Machine-learning estimates, not calculations

## rutile TiO2 in P42/mnm, F on O's site next to S on O's site
estimated DFT-HSE06 results
remark: shallow levels aren't counted
transition level above valence band (+7/+5): 1.1 eV